Values estimated by a neural network for known or invented materials

- Be3Ti3Zr6S9O5 [P-1], S vacancy migration, ion charge: -2, path: the easiest: ML-r2SCAN on a learned potential's paths E_m 1.95 eV